Estimates for ideal, clean interfaces

According to ML-estimated r²SCAN+rVV10, hexagonal PtSb (101̄0) on top of orthorhombic YGe (001) has a work of interfacial separation of 1.79 J/m2.

At the ML-estimated r²SCAN+rVV10 level, orthorhombic LaRh (001) on top of tetragonal zirconium silicon selenide (001) shows a work of interfacial separation of 1.31 J/m2.

According to ML-estimated r²SCAN+rVV10, hexagonal zirconium (101̄1) on top of monoclinic titanium trisulfide (101̄) (remark: this method failed a lab check: work of separation) has a work of interfacial separation of 4.74 J/m2.

At the ML-estimated r²SCAN+rVV10 level, Im-3m W(100) on I4/mcm CoSn2(101) shows a work of interfacial separation of 3.66 J/m2.

According to ML-estimated r²SCAN+rVV10, Pm-3m LaZn(100) on Pbca HfO2(010) (remark: this method failed a lab check: work of separation) has a work of interfacial separation of 2.61 J/m2.

According to ML-estimated r²SCAN+rVV10, hexagonal lithium arsenide (101̄0) on top of hexagonal beryllium oxide (101̄0) has a work of interfacial separation of 0.71 J/m2.

According to ML-estimated r²SCAN+rVV10, I4/mmm WSi2(110) on Pm-3n Nb3Sn(100) has a work of interfacial separation of 3.64 J/m2.

According to ML-estimated r²SCAN+rVV10, antiperovskite Ti₃AlC (110) on top of tetragonal iron platinum (101) has a work of interfacial separation of 4.14 J/m2.